# Approximate values from a learned model for real and hypothetical materials

| Compound | Symmetry | Case | Theory | Remark | Result |
|---|---|---|---|---|---|
| SrSn2Te3 | Immm | at 300 K | ML-r2SCAN+rVV10 | - | phonon thermal conductivity of the isotopically pure crystal 1.3 W/m·K |
| amorphous Ge27Se65Si8 | - | - | an ML model of a learned potential | - | dens. 3.8 g cm⁻³ |
| trigonal CdSe2O6F2 | P-3 | - | ML-r2SCAN+rVV10 | - | CBM effective mass 0.6 mₑ |
| amorphous B62Si22Zr16 | - | - | ML-r²SCAN | a learned potential made the glass; the modulus is about 15% above a fully relaxed glass's | modulus of elasticity in tension 174 GPa |